Estimated by a model fitted to DFT

According to estimated r2SCAN+rVV10, the β-Ta2N(10-10)/CaCu5-type YCo5(10-10) interface has a work of separation per unit area of 4.4 J/m^2.
According to estimated r2SCAN+rVV10, the cubic CaO(100)/tetragonal CdSnAs2(110) interface has a work of separation per unit area of 0.4 J/m^2.